{"compound": "amorphous (In2O3)0.575(GeO2)0.236(SnO2)0.189", "method": "ML-r2SCAN+rVV10", "remark": "a learned potential made the glass", "mass density (ρ) [g/cm^3]": 6.52}
{"compound": "amorphous (SnO2)0.557(SiO2)0.237(ZnO)0.175(In2O3)0.031", "method": "ML-r2SCAN+rVV10", "remark": "a learned potential made the glass", "mass density (ρ) [g/cm^3]": 5.47}
{"compound": "amorphous Zr60Hf23La17 oxide", "method": "ML-r2SCAN+rVV10", "remark": "a learned potential made the glass", "mass density (ρ) [g/cm^3]": 6.53}
{"compound": "amorphous (In2O3)0.493(SiO2)0.299(TiO2)0.209", "method": "ML-r2SCAN+rVV10", "remark": "a learned potential made the glass", "mass density (ρ) [g/cm^3]": 5.62}
{"compound": "amorphous Zn35In26Sn23Pb16 oxide", "method": "ML-r2SCAN+rVV10", "remark": "a learned potential made the glass", "mass density (ρ) [g/cm^3]": 6.75}
{"compound": "amorphous Pb32Ta15Si34B19 (at.%)", "method": "ML-r²SCAN", "remark": "a learned potential made the glass", "mass density (ρ) [g/cm^3]": 8.19}
{"compound": "amorphous Fe57Co14B12Sc17", "method": "ML-r²SCAN", "remark": "a learned potential made the glass", "mass density (ρ) [g/cm^3]": 6.40}
{"compound": "amorphous (Ta2O5)0.504(BaO)0.286(CaO)0.211", "method": "ML-r2SCAN+rVV10", "remark": "a learned potential made the glass", "mass density (ρ) [g/cm^3]": 6.87}
{"compound": "amorphous Si44Hf31La25 oxide", "method": "ML-r2SCAN+rVV10", "remark": "a learned potential made the glass", "mass density (ρ) [g/cm^3]": 5.52}
{"compound": "amorphous Ag25Si26Te49 (at.%)", "method": "ML-r2SCAN+rVV10", "remark": "a learned potential made the glass", "mass density (ρ) [g/cm^3]": 5.71}
{"compound": "amorphous (ZnO)0.688(GeO2)0.237(Al2O3)0.075", "method": "ML-r2SCAN+rVV10", "remark": "a learned potential made the glass", "mass density (ρ) [g/cm^3]": 4.88}
{"compound": "amorphous Al0.4Si0.25Pb0.24B0.11O0.849N0.437", "method": "ML-r2SCAN+rVV10", "remark": "a learned potential made the glass", "mass density (ρ) [g/cm^3]": 4.47}